Learned estimates of DFT results:

| formula | symmetry | system | method | remark | result |
|---|---|---|---|---|---|
| InBaP | P4/nmm, No. 129 | - | ML-r²SCAN+rVV10 | - | predicted band-gap energy 0.00 eV |
| interface between Be₅Au and diamond (001) | - | - | ML-r²SCAN with HSE06 band edges | this method failed a lab check | φBn 4.46 eV |
| AlZnCdLiTe₄ | I4̄, No. 82 | - | ML-DFT-r2SCAN | - | compression modulus 38.3 GPa |
| amorphous Al55Ca22P19B4 oxide | - | - | ML-r²SCAN+rVV10 | a learned potential made the glass | E_form -3.12 eV atom⁻¹ |
| LiGeB₃ | Pa3̄, No. 205 | - | ML-DFT-r2SCAN | - | formation energy -0.05 eV atom⁻¹ |
| Y3IrO6 | R-3 | Hf on Y's site | ML-DD-RSH-CAM | further charges may be stable | charge-state transition level (+1/0) referenced to the VBM 3.08 eV |
| amorphous Sb₄₂As₁₃S₂₇Te₁₈ | - | - | ML-r²SCAN+rVV10 | a learned potential made the glass | density (d) 5.10 g/cm^3 |
| YGaIr2Se6 | P-3 | Ir on Y's site, in the growth that favours it most | ML-r²SCAN with HSE06 band edges | further charges may be stable | E_form (EF at midgap) 1.02 eV |
| CaPbF₄ | Cmc2₁, No. 36 | - | ML-PBEsol+U | - | total (electronic + ionic) dielectric constant 17.6 |
| Be5Bi2S8 | I-4m2 | - | ML-DFT-r2SCAN | - | modulus of rigidity 36.0 GPa |
| SrNbB₂O₆ | R3̄, No. 148 | - | ML-DFT-r2SCAN | - | compression modulus 114 GPa |
| BeMg₃O₄ | P4̄3m, No. 215 | - | ML-DFT-r2SCAN | without LO-TO splitting | maximum zone-center phonon frequency (no LO-TO splitting) 683 cm^-1 |
| monoclinic HfO₂ (111)/La₂Hf₂O₇ (110) | - | - | ML-r²SCAN+rVV10 with HSE06 band edges | - | valence band offset Ev(HfO₂) − Ev(La₂Hf₂O₇) -0.08 eV |
| W₃Hg₂Sc₃Zr₂C₆ | Cm, No. 8 | - | ML-DFT-PBEsol | - | electron-phonon resistivity at 300 K 35.9 μΩ-cm |
| Bi3SnSe6 | P21/m | - | ML-r²SCAN+rVV10 | - | unscreened plasma frequency 1.22 eV |
| FrTl4Br5 | I213 | - | ML-r²SCAN+rVV10 | - | electron effective mass m* 0.61 mₑ |
| ZnIn₂BaF₈ | P1̄, No. 2 | - | ML-DFT-HSE06 | - | predicted band-gap energy 3.95 eV |
| AsMg₃Cl₈(120) surface | Cm, No. 8 | from the bulk band edges | ML-r²SCAN+U | - | ionization energy 6.89 eV |
| Ti₂NiAc₄N₇ | I4mm, No. 107 | - | ML-DFT-r2SCAN | - | modulus of rigidity 60 GPa |
| amorphous Ni54Hf37Nb9 oxide | - | - | ML-r²SCAN with HSE06's shift | a learned potential made the glass; this method failed a lab check | predicted band gap energy by the Tauc method 4.29 eV |
| Fm-3m Li3Sb(111) on Fd-3m Ge(111) | - | - | ML-r²SCAN+rVV10 with HSE06 band edges | - | valence band offset Ev(Li₃Sb) − Ev(Ge) -0.20 eV |
| Y in Pt at 600 K | - | - | ML-DFT-r2SCAN | - | intergranular segregation free energy -0.72 eV |
| Sr3La3Si4 | Amm2 | (120) surface | ML-DFT-r2SCAN | - | surface energy σ 0.81 J/m² |
| ordered Cs₀.₅Na₀.₅O | P6₃/mmc, No. 194 | - | ML-r²SCAN+U and HSE06 | - | electronic contribution to the dielectric constant 2.72 |